Neural-network predictions for materials that may not exist (not first-principles results)

Cs₂S(100)/Bi₄Ge₃O₁₂(100) heterointerface by ML-r²SCAN+rVV10 with HSE06 band edges → valence offset (film less substrate) 2.2 eV